{"compound": "Y2Ni6PRh6W", "space_group": "Imm2", "method": "ML-DFT-r2SCAN", "mean interband ε″ (800–2500 nm)": 55}
{"compound": "In4Ga8CuPd2Au15", "space_group": "P21/m", "method": "ML-DFT-r2SCAN", "mean interband ε″ (800–2500 nm)": 56}
{"compound": "SrPdZnNi", "space_group": "R3m", "method": "ML-DFT-r2SCAN", "mean interband ε″ (800–2500 nm)": 17}
{"compound": "Y2Ir2Ga", "space_group": "C2/c", "method": "ML-DFT-r2SCAN", "mean interband ε″ (800–2500 nm)": 36}